{"formula": "film of NaBr(110) on Ca2Pt3O8(0001)", "xc": "ML-r²SCAN+rVV10 with HSE06 band edges", "VBO (NaBr − Ca2Pt3O8) [eV]": -1.2}
{"formula": "crystalline Zr3W on amorphous ZrO2 with 7 O/nm² between them", "xc": "ML-r²SCAN", "remark": "a learned potential made the glass; this method failed a lab check", "effective gate work function φ_m,eff [eV]": 3.6}